1. rocksalt gadolinium monoantimonide: ML-r2SCAN+rVV10 unscreened plasma energy of free electrons 2.02 eV